Properties predicted by machine learning for possibly hypothetical materials (not calculations):

When Cr4GaRh3O12 (P-1) is calculated with ML-r2SCAN+U and HSE06, the electronic part of the relative permittivity (εel) is 6.23. When Si16H18P2O (P-1) is calculated with ML-r2SCAN+rVV10, the effective mass of electrons is 1.94 m₀.